TiAl (101) on top of Y₂SiO₅ (001) (X2 oxyorthosilicate structure)
functional: ML-r2SCAN+rVV10 with HSE06 band edges
barrier height ΦBn: 2.4 eV

C33H34NdLiN2O6 [P1]
functional: ML-HSE06
remark: 4f levels left out
estimated energy band gap: 3.9 eV

KCo2C2 [I4/mcm]
functional: ML-r2SCAN+rVV10
estimated energy band gap: 0.0 eV

Sr₂Sn [Pnma], tin interstitial
functional: ML-HSE06
remark: further charges may be stable
acceptor ionization energy (0/−1): 0.4 eV